Estimated by a model fitted to DFT

Crystal & Symmetry & System & Method & Result \\
\hline
monoclinic zirconia & P2$_1$/c, #14 & Ge–B complex ($\mathrm{Ge_{Zr}}$–$\mathrm{B_{Zr}}$) & ML-predicted HSE06 & binding energy (positive if they attract) (B_Zr(+1) + Ge_Zr(+1) → B_Zr–Ge_Zr(+2)) 0.73 eV \\
α-quartz SiO2 & P3221 & interstitial Li next to interstitial Li & ML-HSE06 & binding energy (positive if they attract) (Fermi level at mid-gap) -1.17 eV \\
4H-silicon carbide & - & Mg–F complex ($\mathrm{Mg_{Si}}$–$\mathrm{F_{C}}$) & surrogate HSE06 & binding energy (positive if they attract) (F_C(+1) + Mg_Si(-1) → F_C–Mg_Si(0)) 3.57 eV \\
ZB gallium arsenide & - & vanadium interstitial next to Ga-site Sr & surrogate HSE06 & binding energy (positive if they attract) (Sr_Ga(-1) + vanadium_i(+2) → Sr_Ga–vanadium_i(+1)) 0.88 eV \\
rock-salt magnesium oxide & - & C–Ag complex ($\mathrm{C_{i}}$–$\mathrm{Ag_{Mg}}$) & estimated HSE06 & binding energy (positive if they attract) (Ag_Mg(-1) + C_i(-1) → Ag_Mg–C_i(-2)) 0.11 eV \\
ordered Hf$_{0.5}$Zr$_{0.5}$O$_2$ & Pc, #7 & W–Sc complex ($\mathrm{W_{Hf}}$–$\mathrm{Sc_{Hf}}$), an ordered alloy & ML-predicted HSE06 & binding energy (positive if they attract) (Sc_Hf(-1) + W_Hf(-3) → Sc_Hf–W_Hf(-4)) -0.29 eV \\
bixbyite indium oxide & Ia-3, #206 & Ga–C complex ($\mathrm{Ga_{In}}$–$\mathrm{C_{In}}$) & ML-estimated HSE06 & binding energy (positive if they attract) (between neutral defects) 0.33 eV \\
beta-gallium oxide & C2/m, #12 & Ga–Sn complex ($\mathrm{Ga_{i}}$–$\mathrm{Sn_{Ga}}$) & surrogate HSE06 & binding energy (positive if they attract) (Sn_Ga(+1) + Ga_i(+1) → Sn_Ga–Ga_i(+2)) -0.23 eV \\
rutile tin dioxide & - & Si–P complex ($\mathrm{Si_{Sn}}$–$\mathrm{P_{O}}$) & ML-HSE06 & binding energy (positive if they attract) (P_O(+3) + Si_Sn(0) → P_O–Si_Sn(+3)) 2.03 eV \\
alpha-gallium nitride & - & Sr–Mn complex ($\mathrm{Sr_{Ga}}$–$\mathrm{Mn_{Ga}}$) & ML-HSE06 & binding energy (positive if they attract) (Fermi level at the valence band's top) 0.45 eV \\
bixbyite yttrium oxide & - & O–Mn complex ($\mathrm{O_{i}}$–$\mathrm{Mn_{i}}$) & ML-estimated HSE06 & binding energy (positive if they attract) (Mn_i(-1) + O_i(-2) → Mn_i–O_i(-3)) -0.3 eV \\
anatase titanium dioxide & I4$_1$/amd, #141 & vacancy–Sn complex ($\mathrm{v_{O}}$–$\mathrm{Sn_{Ti}}$) & surrogate HSE06 & binding energy (positive if they attract) (Sn_Ti(0) + v_O(+2) → Sn_Ti–v_O(+2)) 0.06 eV \\
cubic indium phosphide & F-43m, #216 & Ni–Re complex ($\mathrm{Ni_{i}}$–$\mathrm{Re_{In}}$) & ML-estimated HSE06 & binding energy (positive if they attract) (between neutral defects) 0.32 eV \\
corundum (alumina) & - & Sc–Na complex ($\mathrm{Sc_{Al}}$–$\mathrm{Na_{Al}}$) & ML-estimated HSE06 & binding energy (positive if they attract) (between neutral defects) 0.48 eV \\
w-aluminum nitride & - & Fe–C complex ($\mathrm{Fe_{i}}$–$\mathrm{C_{i}}$) & ML-HSE06 & binding energy (positive if they attract) (C_i(-2) + Fe_i(0) → C_i–Fe_i(-2)) 1.09 eV \\
monoclinic hafnium oxide & - & Sr–Ba complex ($\mathrm{Sr_{Hf}}$–$\mathrm{Ba_{Hf}}$) & surrogate HSE06 & binding energy (positive if they attract) (Ba_Hf(0) + Sr_Hf(0) → Ba_Hf–Sr_Hf(0)) 1.71 eV \\
CuAu-type In$_{0.5}$Ga$_{0.5}$As & - & O–Fe complex ($\mathrm{O_{i}}$–$\mathrm{Fe_{i}}$), an ordered alloy & ML-predicted HSE06 & binding energy (positive if they attract) (Fermi level at mid-gap) 0.29 eV \\
romarchite (tin monoxide) & - & N–La complex ($\mathrm{N_{O}}$–$\mathrm{La_{Sn}}$) & ML-estimated HSE06 & binding energy (positive if they attract) (between neutral defects) 0.97 eV \\
wurtzite zinc oxide & - & Te–Hf complex ($\mathrm{Te_{O}}$–$\mathrm{Hf_{Zn}}$) & estimated HSE06 & binding energy (positive if they attract) (between neutral defects) 0 eV \\
zinc-blende gallium phosphide & - & Sc–Cd complex ($\mathrm{Sc_{Ga}}$–$\mathrm{Cd_{Ga}}$) & surrogate HSE06 & binding energy (positive if they attract) (Cd_Ga(-1) + Sc_Ga(0) → Cd_Ga–Sc_Ga(-1)) 0.03 eV \\
C & Fd-3m & Te on C's site next to interstitial Cl & surrogate HSE06 & binding energy (positive if they attract) (Te_C(+1) + Cl_i(0) → Te_C–Cl_i(+1)) 2.13 eV \\
IGZO (InGaZnO$_4$) & P2/m, #10 & Mn–Si complex ($\mathrm{Mn_{i}}$–$\mathrm{Si_{Ga}}$), an ordered alloy & surrogate HSE06 & binding energy (positive if they attract) (Si_Ga(+1) + Mn_i(0) → Si_Ga–Mn_i(+1)) 0.15 eV \\
rutile germanium dioxide & P4$_2$/mnm, #136 & P–Ga complex ($\mathrm{P_{O}}$–$\mathrm{Ga_{Ge}}$) & ML-estimated HSE06 & binding energy (positive if they attract) (Ga_Ge(-1) + P_O(-1) → Ga_Ge–P_O(-2)) -0.47 eV \\
zinc-blende Si$_{0.5}$Ge$_{0.5}$ & - & C–Ga complex ($\mathrm{C_{i}}$–$\mathrm{Ga_{Ge}}$), an ordered alloy & ML-predicted HSE06 & binding energy (positive if they attract) (Fermi level at the valence band's top) 0.85 eV \\